These calculated values have been blurred a little, so none is exact

GeO2, Ar(i) with charge 0, rutile / approximate r2SCAN / activation energy for migration (along [0 0 1]) 1.06 eV
wurtzite AlN (P63mc), Sc at a site normally held by Al next to substitutional Hf on the Al site / approximate HSE06 / 0/-1 level relative to the VBM 5.35 eV
hafnon, HfSiO4, substitutional F on the O sublattice next to La replacing a Hf atom / approximate HSE06 (remark: the host may rearrange around F_O–La_Hf(-2); the host may rearrange around F_O(-1)) / binding energy for E_F pinned at the conduction band's bottom 0 eV
β-Si3N4 (P63/m), C on the Si sublattice as a nearest neighbour of the Ti_Si substitutional defect / approximate HSE06 / 0/-1 charge-state transition energy above the VBM 3.73 eV
zinc-blende SiGe, As occupying one Si site immediately neighbouring As on the Si sublattice, an ordered alloy / approximate HSE06 (remark: As_Si–As_Si(+2) can rearrange into a lower defect; As_Si–As_Si can rearrange into a lower defect) / energy gain upon As_Si(+1) + As_Si(+1) → As_Si–As_Si(+2) 0.2 eV
θ-Al2O3, complex of magnesium replacing an aluminum atom and silicon substituting for aluminum / approximate HSE06 / binding energy (positive if they attract) (Mg_Al(-1) + Si_Al(-1) → Mg_Al–Si_Al(-2)) 0.01 eV
monoclinic HfO2, fluorine interstitial / approximate HSE06 (remark: the host may rearrange around F_i(0); F_i can rearrange into a lower defect) / 0/-1 thermodynamic level (from VBM) 1.77 eV
zinc-blende CdTe (F-43m), V_Cd defect directly beside the Ag_Cd substitutional defect / approximate HSE06 (remark: Ag_Cd–v_Cd can rearrange into a lower defect) / transition level above valence band (0/-1) -0.2 eV
ZnSe (F-43m), C migration by the interstitial mechanism, zinc-blende, charge +2 / approximate HSE06 / activation energy for migration (in all three dimensions) 1.39 eV
rutile SnO2 (P42/mnm), Al on Sn's site / approximate HSE06 / transition level below conduction band (+1/0) 2.73 eV
c-BN, Mg_B-Mg_B complex / approximate HSE06 / pair binding energy for a Fermi level at the conduction band's bottom -0.97 eV
crystalline InGaZnO4, with Ga and Zn ordered in rows, N substituting for O paired with W in place of one In atom / approximate HSE06 / pair binding energy at total charge +1 0.83 eV
zinc-blende GaAs (F-43m), single As vacancy in the first coordination shell of N substituting for As / approximate HSE06 (remark: N_As–v_As can rearrange into a lower defect; v_As can rearrange into a lower defect) / neutral complex dissociation energy 0.41 eV
baddeleyite (ZrO2), vacancy on the O sublattice with Y on the Zr sublattice as its nearest neighbour / approximate HSE06 / energy lowering upon pairing, Y_Zr(-1) + v_O(+1) → Y_Zr–v_O(0) 0.56 eV
diamond-cubic Ge (Fd-3m), N in place of one Ge atom next to the Ge vacancy / approximate HSE06 / thermodynamic charge transition level (-2/-3) from the valence band 0.69 eV
hexagonal La2O3 (P-3m1), first-neighbour pair formed by Hf substituting for La and an interstitial O atom / approximate HSE06 (remark: the host may rearrange around Hf_La–O_i(-3)) / binding energy evaluated at the conduction band's bottom 0.49 eV